Approximate values from a learned model for real and hypothetical materials (not calculations):

Calculations on the (110) surface of Ti3AuN (titanium gold nitride) (Pm-3m, no. 221) with ML-r2SCAN meta-GGA yield a work function of 2.98 eV.